Machine-learning estimates, not calculations

At the estimated HSE06 level, a H interstitial defect paired with a Te-for-O substitution in ferroelectric orthorhombic HfO2 shows a binding energy (positive if they attract) (Te_O(0) + H_i(+1) → Te_O–H_i(+1)) of 0.36 eV.
At the surrogate HSE06 level, a Zn-for-Si substitution paired with a Sb-for-Si substitution in 4H-SiC shows a binding energy (positive if they attract) (Sb_Si(+1) + Zn_Si(-1) → Sb_Si–Zn_Si(0)) of 0.5 eV.